However they are worded, all statements below give machine-learned estimates of the named method's results, not calculations or measurements. Some random noise has been added.

In the case of an extra Ru atom between lattice sites at the plane of contact between ScIr and Si(110) (remark: an idealized interface), the best-site segregation energy from ML-r2SCAN is -1.52 eV.
Density functional theory with ML-HSE06 puts the neutral-pair binding energy (positive when the pair is more stable than its separate neutral parts) for one Sc atom in an interstitial position with the S-on-N substitution as its nearest neighbour in cubic BN at 1.7 eV.
Next is an extra Ru atom between lattice sites as a nearest neighbour of one vanadium atom in an interstitial position in Si, where ML-HSE06 puts the neutral binding energy (referenced to the two isolated neutral defects, positive if pairing is favoured) at 0.9 eV.
In this work, the segregation energy (final minus initial energy as the dopant leaves the semiconductor interior for the best interface site) for C substituting for Ge in the interfacial region of LaGa2/Ge(001) (remark: an idealized interface) at the ML-r2SCAN level is -0.4 eV.
For a system consisting of Fe(110) bonded to Ni2B(101) (CuAl2 structure) with 6.3 F atoms per square nanometre in between (remark: this method has passed no lab check, and failed one on pairs that react), the ML-r2SCAN+rVV10 work of separation is about 1.86 J/m2.
According to ML-r2SCAN+rVV10, the relaxed work of separation (impurity left on the energetically preferred surface) for the Ag(001)/MoSi2(001) (molybdenum disilicide structure) interface with 6.5 atoms/nm² of O (remark: this method has passed no lab check, and failed one on pairs that react) equals about 1.4 J/m².
Question: For the Pd adatom adjacent to an extra B atom on the monolayer in monolayer WSe2, what is the pair binding energy (energy of the isolated neutral defects minus that of the neutral pair) in ML-HSE06? Answer: 0.9 eV.
As for a film of K(110) on rock salt-type TiN(110) with N at an areal density of 4.4 nm^-2 at the interface (remark: not checked against measurements), the work of separation after relaxation with ML-r2SCAN comes out at about 1.6 J/m².
Going by ML-HSE06, the trap binding energy (last interstitial only, all species neutral, positive if trapped) for the Pd_i defect held at a vacant site bordered by two Bi in substitutional positions in silicon should be 2.08 eV.
Next is the Ru(0001)/NbC(001) (rock salt structure) junction incorporating 0.86 ML of Cl (remark: not checked against measurements), where ML-r2SCAN puts the work of separation (relaxed, with the impurity staying on whichever surface gives the lower energy) at 1.9 J/m2.
With exchange and correlation described by ML-HSE06, the neutral-pair binding energy (positive when the pair is more stable than its separate neutral parts) for the nearest-neighbour configuration of one W atom in an interstitial position and Ag at an interstitial site in crystalline InGaZnO4, with Ga and Zn ordered in rows is 0.28 eV.
What does ML-r2SCAN give for the relaxed work of separation (cost per unit area of detaching the film, with the impurity on the more favourable face) of a film of Nb(110) on FeB-type HfSi(210) with Zr at a dose of 1.4e15 cm^-2 at the interface (remark: not checked against measurements)? 2.95 J/m².
Question: For the 1NN complex of the Na-on-Al substitution with O occupying one N site in AlN, what is the binding energy (drop in energy from two distant neutral defects to one neutral pair) in ML-HSE06? Answer: 5.43 eV.
Applied to SiGe with an interstitial Li atom sitting right next to one Sc atom in place of a host Ge atom, ML-HSE06 gives the pair binding energy (neutral charge states, negative if unbound) as about 1.5 eV.
ML-r2SCAN | Al at an interstitial site at the interface of CoSi on SiGe(110) (remark: an idealized interface) | interfacial segregation energy | about -2.87 eV
For NiAl(110) on Ni2B(112) (CuAl2 structure) with F at 2/3 monolayer coverage between them (remark: this method has passed no lab check, and failed one on pairs that react), the relaxed separation work (lower of the values for leaving the impurity on the film or on the substrate) expected from ML-r2SCAN+rVV10 is 0.8 J/m2.
The ML-r2SCAN data give the interface segregation energy (lowest-energy interface site minus semiconductor bulk site) for Mg substituting for Si at the interface of Si(001) with an overlayer of amorphous Lu0.8Ti0.2O1.6 (remark: an idealized interface; a learned potential made the glass) as -1.2 eV.
If you need the impurity-modified work of separation for the Sc(0001)/B-ended ZrB2(0001) (aluminium diboride structure) interface after the addition of Zr at 13.2 atoms per nm² (remark: this method has passed no lab check, and failed one on pairs that react), ML-r2SCAN+rVV10 gives 4.0 J/m2.
